Machine-learning estimates, not calculations

2H-WS2 (P63/mmc), Sc on W's site next to interstitial C / estimated DFT-HSE06 / E_bind for Sc_W⁻² + Cᵢ⁺¹ -> (Sc_W–Cᵢ)⁻¹ (isolated defects minus complex): 1.74 eV
diamond cubic Si (Fd-3m), interstitial Co next to interstitial F / ML-predicted DFT-HSE06 / E_bind for Coᵢ⁺¹ + Fᵢ⁻¹ -> (Coᵢ–Fᵢ)⁰ (isolated defects minus complex): 0.95 eV
aluminium nitride, nearest-neighbor Nᵢ–Niᵢ pair / ML-predicted DFT-HSE06 / E_bind for Nᵢ⁰ + Niᵢ⁰ -> (Nᵢ–Niᵢ)⁰ (isolated defects minus complex): 1.47 eV
monoclinic hafnium(IV) oxide (P2₁/c, #14), nearest-neighbor W_Hf–Cᵢ pair / ML-estimated DFT-HSE06 / E_bind for Fermi energy at mid-gap (isolated defects minus complex): 0.88 eV
zinc-blende Si₀.₅Ge₀.₅, nearest-neighbor F_Ge–Pt_Si pair, an ordered alloy / estimated DFT-HSE06 / E_bind for F_Ge⁺¹ + Pt_Si⁻¹ -> (F_Ge–Pt_Si)⁰ (isolated defects minus complex): 2.05 eV
4H-SiC (P63mc), Bi on Si's site next to O on C's site / ML-DFT-HSE06 / E_bind for Bi_Si⁻¹ + O_C⁺¹ -> (Bi_Si–O_C)⁰ (isolated defects minus complex): 2.29 eV
zinc monoselenide, nearest-neighbor P_Zn–W_Zn pair / estimated DFT-HSE06 / E_bind for neutral pair from neutral constituents (isolated defects minus complex): 0.65 eV
C (Fd-3m), S on C's site next to Zn on C's site / surrogate DFT-HSE06 / E_bind for S_C⁺² + Zn_C⁻¹ -> (S_C–Zn_C)⁺¹ (isolated defects minus complex): 3.83 eV
theta-aluminum(III) oxide, nearest-neighbor Al_O–Liᵢ pair / estimated DFT-HSE06 / E_bind for neutral pair from neutral constituents (isolated defects minus complex): 3.37 eV
sphalerite (zinc monosulfide), nearest-neighbor N_S–Coᵢ pair / ML-estimated DFT-HSE06 / E_bind for Fermi energy at the valence band edge (isolated defects minus complex): 1.25 eV
bixbyite scandium sesquioxide, nearest-neighbor Re_Sc–Te_O pair / ML-estimated DFT-HSE06 / E_bind for Re_Sc⁻² + Te_O⁻¹ -> (Re_Sc–Te_O)⁻³ (isolated defects minus complex): 1.41 eV
gallium mononitride, nearest-neighbor Na_Ga–Y_Ga pair / ML-DFT-HSE06 / E_bind for Na_Ga⁻¹ + Y_Ga⁰ -> (Na_Ga–Y_Ga)⁻¹ (isolated defects minus complex): 0.07 eV
cubic yttrium sesquioxide (Ia3̄, #206), nearest-neighbor In_Y–Li_Y pair / ML-DFT-HSE06 / E_bind for In_Y⁰ + Li_Y⁻² -> (In_Y–Li_Y)⁻² (isolated defects minus complex): 0.18 eV
2H-moly disulfide (P6₃/mmc, #194), nearest-neighbor Y_Mo–V_S pair / surrogate DFT-HSE06 / E_bind for neutral pair from neutral constituents (isolated defects minus complex): 0.61 eV
gallium monoarsenide, nearest-neighbor Re_Ga–Si_Ga pair / estimated DFT-HSE06 / E_bind for neutral pair from neutral constituents (isolated defects minus complex): 0.44 eV
CuAu-I ordered In₀.₅Ga₀.₅As, nearest-neighbor La_Ga–Sn_In pair, an ordered alloy / surrogate DFT-HSE06 / E_bind for La_Ga⁰ + Sn_In⁺¹ -> (La_Ga–Sn_In)⁺¹ (isolated defects minus complex): 0.04 eV
monoclinic gallium sesquioxide, nearest-neighbor C_Ga–V_Ga pair / ML-DFT-HSE06 / E_bind for C_Ga⁺¹ + V_Ga⁺¹ -> (C_Ga–V_Ga)⁺² (isolated defects minus complex): 0.7 eV
low quartz (silicon(IV) oxide), nearest-neighbor P_Si–Naᵢ pair / estimated DFT-HSE06 / E_bind for P_Si⁻¹ + Naᵢ⁻¹ -> (P_Si–Naᵢ)⁻² (isolated defects minus complex): 0.53 eV
germanium, nearest-neighbor Pd_Ge–S_Ge pair / ML-DFT-HSE06 / E_bind for Fermi energy at the conduction band edge (isolated defects minus complex): 1.17 eV
monoclinic zirconium(IV) oxide (P2₁/c, #14), nearest-neighbor Liᵢ–Nᵢ pair / ML-DFT-HSE06 / E_bind for Liᵢ⁺¹ + Nᵢ⁺¹ -> (Liᵢ–Nᵢ)⁺² (isolated defects minus complex): 0.11 eV
indium gallium zinc oxide (P2/m, #10), nearest-neighbor La_In–Zn_Ga pair, an ordered alloy / estimated DFT-HSE06 / E_bind for La_In⁰ + Zn_Ga⁻¹ -> (La_In–Zn_Ga)⁻¹ (isolated defects minus complex): 0.03 eV
anatase (titanium(IV) oxide), nearest-neighbor Nb_Ti–Si_O pair / estimated DFT-HSE06 / E_bind for neutral pair from neutral constituents (isolated defects minus complex): 0.78 eV
HfZrO4 (Pc), Se on O's site next to W on Zr's site, an ordered alloy / ML-estimated DFT-HSE06 / E_bind for Se_O⁰ + W_Zr⁺² -> (Se_O–W_Zr)⁺² (isolated defects minus complex): 0.75 eV
HfSiO4 (I41/amd), Ge on Hf's site next to Zn on Hf's site / ML-DFT-HSE06 / E_bind for neutral pair from neutral constituents (isolated defects minus complex): 0.38 eV